Compound; Space group; Case; Method; Result
LiCrSO₄F; P1̄; temp. 300 K; ML-r2SCAN+U; isotopically pure κph 2.12 W m⁻¹ K⁻¹
NpCo₂BaO₄; C222₁; temperature: 300; ML-r2SCAN+rVV10; lattice contribution to the thermal conductivity at 300 K (directional average, single isotope per element, r2SCAN + BTE) 2.66 W m⁻¹ K⁻¹
CdGeTeO₆; P4₂nm; temperature: 300; ML-r2SCAN; lattice contribution to the thermal conductivity at 300 K (directional average, single isotope per element, r2SCAN + BTE) 10.3 W m⁻¹ K⁻¹
Sn₆GeF₁₆; C2/c; temp. 300 K; ML-r2SCAN; isotopically pure κph 0.55 W m⁻¹ K⁻¹